This document contains no calculations or measurements, only machine-learned estimates of what each named method would give. Some random noise has been added.

ML-predicted r²SCAN | one Sn atom in place of a host Ge atom at the buried interface of Mo3Ge (A15)-covered Ge(001) (remark: an idealized interface) | interfacial segregation energy (energy at the preferred interface site, taking the semiconductor interior as zero) | -0.14 eV
The incremental interstitial binding energy obtained with ML-predicted HSE06 for the complex formed when the Al interstitial joins a monovacancy with one Zn substituted in its first shell in diamond-cubic germanium (remark: all defects neutral) is 4.7 eV.
Turning to the a-In0.8Nb0.2O1.7/Si(001) heterointerface hosting one H atom in an interstitial position (remark: an idealized interface; a learned potential made the glass), the ML-predicted r²SCAN segregation energy (negative when the best interface site is more stable than a site inside the semiconductor) amounts to about -1.6 eV.
For an interstitial lithium atom complexed with a substitutional hafnium impurity in Ge, we find the ML-predicted HSE06 binding energy of the complex (neutral pair from neutral constituents, isolated defects minus complex) to be 0.9 eV.
Checked the ML-predicted r²SCAN interfacial work of separation for Pb(111) in contact with Ta-terminated Ta2AlC(0001) across an interface containing an amount of H equivalent to 3/4 ML (remark: not checked against measurements) and got 1.3 J m⁻².
For substitutional La on the Zn site paired with an interstitial Ti atom in zinc-blende ZnS (F-43m), the association energy for neutral defects (positive = bound) at the ML-predicted HSE06 level of theory is about 0.1 eV.
We report the ML-predicted r2SCAN+rVV10 relaxed work of adhesion for LaGaO3(100) coated with Cu(111), with S at a dose of 3.1e14 cm^-2 at the boundary (remark: this method failed a lab check: a work of adhesion's change between two substrates) as about 1.13 J m⁻².
For interstitial Zr at the interface that Si(110) forms with HfN (remark: an idealized interface), we find the ML-predicted r²SCAN energy of segregation (dopant at the optimal interface site minus dopant in the semiconductor) to be about -1.4 eV.
Entry for a vacancy on the O sublattice complexed with Nb in an interstitial position in α-SnO: ML-predicted HSE06 binding energy for neutral pair from neutral constituents (isolated defects minus complex) = 0.5 eV.
At the ML-predicted r2SCAN+rVV10 level, the relaxed work of adhesion for WSi2(101) coated with Ta(110), with Mn at a coverage of 1/4 ML at the boundary (remark: this method has passed no lab check, and failed one on pairs that react) is 4.6 J m⁻².
Question: For the W–Ru complex (W$_{\mathrm{i}}$–Ru$_{\mathrm{Si}}$) in Si, what is the pair binding energy (neutral defects, isolated defects minus complex) in ML-predicted HSE06? Answer: about 1.77 eV.
Checked the ML-predicted r²SCAN interfacial work of separation (both surfaces relaxed, impurity retained by the one that binds it more strongly) for Pb-terminated PbTiO3(100) covered first with F at 0.69 monolayer coverage and then with Cr(110) (remark: not checked against measurements) and got 0.45 J m⁻².
